Surrogate-model predictions

{"compound": "fcc Pt (100) on top of cubic YP (100)", "method": "ML-estimated r²SCAN+rVV10", "work of separation [J m-2]": 3.3}
{"compound": "Im-3m Mo(100) on Cmcm HfSi2(010)", "method": "ML-estimated r²SCAN+rVV10", "work of separation [J m-2]": 4.7}
{"compound": "L10 NbIr (110) on top of orthorhombic Sb2Se3 (101)", "method": "ML-estimated r²SCAN+rVV10", "remark": "this method failed a lab check: work of separation", "work of separation [J m-2]": 2.3}
{"compound": "P21/c Pt5Se4(001) on Pm-3m YAg(111)", "method": "ML-estimated r²SCAN+rVV10", "work of separation [J m-2]": 2.8}
{"compound": "Rh (111)/LaGaO3 (100) (orthorhombic perovskite structure) stack", "method": "ML-estimated r²SCAN+rVV10", "remark": "this method failed a lab check: a work of adhesion's change between two substrates", "work of separation [J m-2]": 1.6}
{"compound": "orthorhombic NiSi (111) on top of hexagonal Dy (10-10)", "method": "ML-estimated r²SCAN+rVV10", "work of separation [J m-2]": 3.5}
{"compound": "HfO2 (010) (Pbca) on top of cubic MnS (100)", "method": "ML-estimated r²SCAN+rVV10", "work of separation [J m-2]": 1.8}
{"compound": "hexagonal YGa2 (0001) on top of tetragonal InBi (102)", "method": "ML-estimated r²SCAN+rVV10", "work of separation [J m-2]": 1.8}
{"compound": "P-6m2 NbN(10-11) on P-3m1 Ag2F(01-11)", "method": "ML-estimated r²SCAN+rVV10", "work of separation [J m-2]": 2.9}
{"compound": "Pm-3m TbHg(111) on I4/mmm NbGa3(001)", "method": "ML-estimated r²SCAN+rVV10", "work of separation [J m-2]": 2.6}
{"compound": "tetragonal Nb3Si (110) on top of orthorhombic ScAlO3 (001)", "method": "ML-estimated r²SCAN+rVV10", "remark": "this method failed a lab check: work of separation", "work of separation [J m-2]": 2.4}
{"compound": "R-3c Ti2O3(0001) on Fm-3m Ir(100)", "method": "ML-estimated r²SCAN+rVV10", "work of separation [J m-2]": 3.4}
{"compound": "monoclinic YTaO4 (010) on top of hexagonal Al5C3N (0001)", "method": "ML-estimated r²SCAN+rVV10", "work of separation [J m-2]": 0.7}
{"compound": "CrB-type NiB (010) on top of tetragonal TiAl (101)", "method": "ML-estimated r²SCAN+rVV10", "work of separation [J m-2]": 3.5}
{"compound": "In (101)/WB (112) (α-MoB structure) stack", "method": "ML-estimated r²SCAN+rVV10", "remark": "this method has passed no lab check, and failed one on pairs that react", "work of separation [J m-2]": 1.9}
{"compound": "Ga (010)/PtSi (011) (MnP structure) stack", "method": "ML-estimated r²SCAN+rVV10", "remark": "this method has passed no lab check, and failed one on pairs that react", "work of separation [J m-2]": 2.1}